Surrogate-model predictions for possibly hypothetical materials

crystal; symmetry; case; functional; remark; ionization potential [eV]
Ca3TeO6; P21/c; (010) surface; ML-r2SCAN; -; 6.06
(0001) Tm3Te4F surface; R-3m; -; ML-r2SCAN; 4f levels left out; 5.38
(110) InSb3O6 surface; Ia-3; -; ML-r2SCAN; -; 5.68
(001) CsPuNbO6 surface; Imma; -; ML-r²SCAN+rVV10; -; 4.68
(110) In2SbP surface; I-42d; -; ML-r²SCAN+rVV10; -; 5.05
(100) LaI3 surface; P2_1/m; -; ML-r²SCAN+rVV10; -; 6.59
(100) Ca2TeSe surface; P2_1/m; -; ML-r2SCAN; -; 4.91
(10-1) C12H15NO6 surface; P2_1; -; ML-r2SCAN; -; 5.75
(110) Sr4SiSb4 surface; P-43n; -; ML-r²SCAN+rVV10; -; 3.48
(201) Rb5LiO2Te surface; P4/mmm; -; ML-r²SCAN+rVV10; -; 2.03
(001) TlCu2PO4 surface; Pbcm; -; ML-r2SCAN; -; 4.58
(010) MgCdSeS surface; Pca2_1; -; ML-r²SCAN+D4; -; 6.45
(110) Rb2Ge2O3 surface; C2/c; -; ML-r²SCAN+rVV10; -; 2.92
Mg2VO3(PO4); P-3m1; (10-12) surface plane; ML-r2SCAN; -; 7.38
(0001) LaSI surface; P6_3/mmc; -; ML-r2SCAN; -; 6.78
(01-12) FeLiF6 surface; R-3; -; ML-r²SCAN+U+rVV10; -; 10.05
SrRu2O6; P-31m; (0001) surface; ML-r²SCAN+rVV10; -; 3.85
Mg3GeO5; P21; (101) surface; ML-r2SCAN; -; 6.14
(10-14) NaSbTe2 surface; R-3m; -; ML-r²SCAN+rVV10; -; 4.73
(100) Ca4TiN4 surface; P-1; -; ML-r²SCAN+rVV10; -; 2.39
(11-1) Zn2GeO4 surface; C2/m; -; ML-r2SCAN; -; 6.63
(100) Cu3MgGaSiO6 surface; C2; -; ML-r2SCAN; -; 4.78
ZnV3O8; Iba2; (110) surface; ML-r²SCAN+U+rVV10; -; 6.38
(100) Ra2MgNpO6 surface; Fm-3m; -; ML-PBEsol; -; 3.32